# Surrogate-model predictions for possibly hypothetical materials

Calculations on melt-quenched amorphous Ge$_5$Si$_4$Te$_{24}$Se$_{67}$ (at.%) with ML-r2SCAN with HSE06's shift (remark: a learned potential made the glass; this method failed a lab check) yield a predicted band gap energy by the Tauc method of 1.06 eV.

With ML-r2SCAN+rVV10, we obtain for the (11-26) facet of ordered Ga$_{0.25}$Al$_{0.75}$As in R3m (from the bulk band edges) an ionization potential (IP) of 5.37 eV.

With ML-r2SCAN+rVV10, we obtain for MgGaB$_{12}$RuW$_3$ in Imm2 a compression modulus of 267 GPa.

Calculations on ordered MnTe$_{0.5}$S$_{0.5}$ in Pmn2$_1$ with ML-HSE06 hybrid DFT yield a predicted band gap E$_g$ of 2.35 eV.

Calculations on Hf$_8$ZrZnB$_3$N$_4$ in Cm with ML-r2SCAN meta-GGA yield a predicted band gap E$_g$ of 0.00 eV.

With ML-r2SCAN+U, we obtain for Ga$_2$CrO$_6$ in Pma2 a shear modulus G of 62 GPa.

With ML-r2SCAN+rVV10, we obtain for monolayer GaTe supported on Bi(01-12) a work of adhesion W$_{adh}$ for rigid separation of 0.28 J/m2.

With ML-r2SCAN+rVV10, we obtain for Tl(0001) on a B-terminated MgB$_2$(0001) substrate (remark: this method failed a lab check) a W$_{sep}$ of 1.89 J/m2.